Rough figures, taken from calculations and perturbed at random

- monoclinic HfO2, nearest-neighbour configuration of Ti on the Hf sublattice and an interstitial N atom: approximate HSE06 (remark: Ti_Hf–N_i can rearrange into a lower defect; N_i can rearrange into a lower defect) pair binding energy at total charge +1 0.5 eV